Estimates only: a machine-learned model predicted what each named method would give, and no value below is a calculation or measurement. Some random noise has been added.

Checked the ML-predicted HSE06 binding energy (positive if they attract) (between neutral defects) for the Cl-Mn pair (Cl_O–Mn_i) in sinoite (N2OSi2) and got 0.8 eV.
The ML-predicted HSE06 number for the complex binding energy for neutral defects (positive = bound) of the (Scᵢ + Si_O) complex in cubic Y₂O₃ is 3.3 eV.
The entry for an overlayer of Sn(100) on CoSi2(111) (fluorite structure) with F at 9.8 atoms per nm² at the buried interface (remark: this method has passed no lab check, and failed one on pairs that react) records the ML-predicted r2SCAN+rVV10 interfacial work of separation as 0.6 J m⁻².
The short answer is that the ML-predicted HSE06 Eb (neutral pair from neutral constituents, > 0 is attractive) for a defect pair of the Mo interstitial and As on the O site in monoclinic ZrO2 is 3.72 eV.
Our ML-predicted HSE06 estimate of the binding energy (separated minus paired, all defects neutral) for a defect pair in single-layer MoS2 with La on the Mo sublattice next to an extra N atom on the monolayer is about 1.6 eV.
According to ML-predicted r²SCAN, the best-site segregation energy (interface minus semiconductor interior) for the Nb_i defect at the plane of contact between Cu and Si(001) (remark: an idealized interface) equals -1.0 eV.
